Estimated by a model fitted to DFT

compound	functional	remark	separation work [J/m²]
I-4 Cu2ZnSnS4(100) on P21/m ZrS3(001)	surrogate r2SCAN+rVV10	-	0.2
P-43m Cu3VSe4(110) on Fm-3m CaS(100)	surrogate r2SCAN+rVV10	-	0.7
LaPt₂(111) (Fd3̄m)/Ca₂SnO₄(010) (Pbam) interface	surrogate r2SCAN+rVV10	this method failed a lab check: work of separation	2.6
I4/mmm MoSi2(001) on R-3m CsICl2(01-12)	surrogate r2SCAN+rVV10	this method failed a lab check: work of separation	1.2
Pd(110) (Fm3̄m)/ThCl₄(100) (I4₁/amd) interface	surrogate r2SCAN+rVV10	this method failed a lab check: work of separation	0.8
BaMoO₃(111) (Pm3̄m)/NbO(100) (Pm3̄m) interface	surrogate r2SCAN+rVV10	-	2.7
ZnTe(111)B (F4̄3m)/CaMg₂Bi₂(0001) (P3̄m1) interface	surrogate r2SCAN+rVV10	-	0.9
SrTl(111) (Pm3̄m)/Co₃O₄(111) (Fd3̄m) interface	surrogate r2SCAN+rVV10	this method failed a lab check: work of separation	3
P4/mbm Hf3Si2(100) on Pnma SrCaSn(100)	surrogate r2SCAN+rVV10	this method failed a lab check: work of separation	1.6
Zr₅Si₃(101̄0) (P6₃/mcm)/TbMg(100) (Pm3̄m) interface	surrogate r2SCAN+rVV10	-	2.8
Fm-3m Cu(111) on Fdd2 Sr3As4(010)	surrogate r2SCAN+rVV10	this method failed a lab check: work of separation	1.3
Sn(110) (I4₁/amd)/NaInSe₂(011̄2) (R3̄m) interface	surrogate r2SCAN+rVV10	this method failed a lab check: work of separation	0.5